{"formula": "melt-quenched amorphous ZrO₂-PbO (molar ratio 55:45)", "xc": "ML-r2SCAN+rVV10", "remark": "a learned potential made the glass", "elastic modulus [GPa]": 60}
{"formula": "melt-quenched amorphous Al₂O₃-MgO-HfO₂-Ga₂O₃ (molar ratio 44.1:41.2:11.8:2.9)", "xc": "ML-r2SCAN+rVV10", "remark": "a learned potential made the glass", "elastic modulus [GPa]": 142}
{"formula": "amorphous Sn61In24P15 oxide", "xc": "ML-r2SCAN+rVV10", "remark": "a learned potential made the glass", "elastic modulus [GPa]": 106}
{"formula": "melt-quenched amorphous MgO-In₂O₃-HfO₂-SnO₂ (molar ratio 35.6:14.9:25.3:24.1)", "xc": "ML-r2SCAN+rVV10", "remark": "a learned potential made the glass", "elastic modulus [GPa]": 127}
{"formula": "a-Ti₅₂Ta₃₄P₁₄", "xc": "ML-r2SCAN meta-GGA", "remark": "a learned potential made the glass; the modulus is about 15% above a fully relaxed glass's", "elastic modulus [GPa]": 132}
{"formula": "amorphous Al48Zr38Y11Nb3 oxide", "xc": "ML-r2SCAN+rVV10", "remark": "a learned potential made the glass", "elastic modulus [GPa]": 139}
{"formula": "melt-quenched amorphous Al₀.₄₆Zr₀.₂Mg₀.₁₈B₀.₁₆O₁.₃₄N₀.₁₂", "xc": "ML-r2SCAN+rVV10", "remark": "a learned potential made the glass", "elastic modulus [GPa]": 128}
{"formula": "melt-quenched amorphous Se₅₀Ge₂₁Sb₁₅Sn₁₄", "xc": "ML-r2SCAN+rVV10", "remark": "a learned potential made the glass", "elastic modulus [GPa]": 26.0}
{"formula": "melt-quenched amorphous In₂O₃-Ga₂O₃-ZnO (18.2 mol% ZnO and 15.5 mol% Ga₂O₃, balance In₂O₃)", "xc": "ML-r2SCAN+rVV10", "remark": "a learned potential made the glass", "elastic modulus [GPa]": 109}
{"formula": "amorphous Al85H15 at 2.272 g/cm³", "xc": "ML-r2SCAN+rVV10", "remark": "a learned potential made the glass", "elastic modulus [GPa]": 97}
{"formula": "amorphous W55Ta28Si10P7", "xc": "ML-r2SCAN meta-GGA", "remark": "a learned potential made the glass; the modulus is about 15% above a fully relaxed glass's", "elastic modulus [GPa]": 215}
{"formula": "melt-quenched amorphous SnO₂-ZrO₂-GeO₂-Ga₂O₃ (molar ratio 69.5:12.6:12.6:5.3)", "xc": "ML-r2SCAN+rVV10", "remark": "a learned potential made the glass", "elastic modulus [GPa]": 123}